Learned estimates of DFT results for known or invented materials.

Q: What does ML-r²SCAN shifted to the HSE06 gap give for Ba2LaCu5S6 (#12)?
A: The static electronic birefringence is 0.103.

Task: estimate the ML-r²SCAN result for Mg3Zn2Si2 (Immm) (remark: probably metallic, and in good metals electrons carry most of the heat).
Answer: lower limit of lattice thermal conductivity 0.91 W/mK

Q: What does ML-r²SCAN give for ordered AlGe0.5Si0.5AsO6 (#160)?
A: The cV(298 K) is 0.587 J/g·K.

Task: estimate the ML-r²SCAN result for GaCr3HfS8 (#160).
Answer: maximum phonon gap 9 cm-1